## Ta6CuNi2Te3Se12 [P3]
ML-r2SCAN+rVV10 results
intraband plasma frequency: 1.2 eV

## CoNi2Be3 [P63/mmc]
ML-r²SCAN results
intraband plasma frequency: 4.5 eV

## Cu$_{2}$Zn$_{3}$Au$_{2}$ [No. 65]
ML-r²SCAN results
intraband plasma frequency: 7.7 eV

## Sc$_{3}$FeGaAl$_{2}$Sn$_{2}$ [No. 38]
ML-r²SCAN results
intraband plasma frequency: 1.2 eV

## Ca$_{4}$In$_{12}$Ag$_{5}$B$_{12}$ [No. 59]
ML-r²SCAN results
intraband plasma frequency: 3.3 eV

## WMo$_{2}$Tc$_{3}$Al [No. 123]
ML-r²SCAN results
intraband plasma frequency: 4.5 eV

## LaCo$_{2}$Ga$_{3}$ [No. 191]
ML-r²SCAN results
intraband plasma frequency: 2.2 eV

## CaYAu$_{4}$ [No. 38]
ML-r²SCAN results
intraband plasma frequency: 4.7 eV

## ScOBrPd [F-43m]
ML-r²SCAN results
r2SCAN plasma frequency: 1.5 eV

## RuIrZnSn [C2]
ML-r²SCAN results
intraband plasma frequency: 5.2 eV

## Al8Sn2Ge3P2C [Amm2]
ML-r²SCAN results
intraband plasma frequency: 2.6 eV

## Ta$_{2}$FeC$_{2}$ [No. 71]
ML-r²SCAN results
intraband plasma frequency: 3.7 eV

## HfAgIn [No. 59]
ML-r²SCAN results
r2SCAN plasma frequency: 4.2 eV

## Sc$_{3}$Co$_{4}$B$_{4}$C$_{3}$ [No. 139]
ML-r²SCAN results
intraband plasma frequency: 2.6 eV

## Nd$_{3}$Ga$_{2}$B$_{9}$C$_{10}$ [No. 167]
ML-r²SCAN results
intraband plasma frequency: 3.0 eV

## SrMgCo$_{2}$Ge$_{2}$ [No. 164]
ML-r²SCAN results
intraband plasma frequency: 3.1 eV

## Ca$_{2}$FeNi$_{3}$As$_{4}$ [No. 115]
ML-r²SCAN results
intraband plasma frequency: 2.6 eV

## Fe$_{14}$Ni$_{5}$Ge$_{10}$ [No. 38]
ML-r²SCAN results
intraband plasma frequency: 2.6 eV

## Ta$_{3}$Ru$_{4}$As [No. 47]
ML-r²SCAN results
intraband plasma frequency: 3.6 eV

## Co$_{2}$Te$_{2}$IrPt$_{10}$O$_{3}$ [No. 72]
ML-r²SCAN results
intraband plasma frequency: 2.4 eV

## Sc$_{2}$Ag$_{3}$ [No. 129]
ML-r²SCAN results
intraband plasma frequency: 3.5 eV

## WCoNi [No. 63]
ML-r²SCAN results
intraband plasma frequency: 3.4 eV

## Rb3Ce2ThS6 [C2/m]
ML-r2SCAN+rVV10 results
intraband plasma frequency: 1.4 eV

## Ca$_{4}$ScCu$_{15}$Ni$_{12}$ [No. 64]
ML-r2SCAN+rVV10 results
intraband plasma frequency: 3.2 eV

## Ti$_{3}$GaC [No. 221]
ML-r²SCAN results
intraband plasma frequency: 3.0 eV

## Ba$_{6}$IrS$_{2}$I$_{3}$ [No. 12]
ML-r2SCAN+rVV10 results
intraband plasma frequency: 1.1 eV

## monoclinic Co2ScYC4 [C2/c]
ML-r²SCAN results
intraband plasma frequency: 1.7 eV

## Pd$_{5}$CuSe$_{8}$ [No. 150]
ML-r²SCAN results
intraband plasma frequency: 2.9 eV

## Sc$_{2}$VCrGe$_{2}$ [No. 225]
ML-r²SCAN results
intraband plasma frequency: 2.2 eV

## Mn$_{3}$Ru$_{4}$Al [No. 47]
ML-r²SCAN results
intraband plasma frequency: 4.0 eV

## Rh4AuZn5 [P4/mmm]
ML-r²SCAN results
intraband plasma frequency: 5.8 eV

## GaPtAg [Cm]
ML-r²SCAN results
intraband plasma frequency: 6.3 eV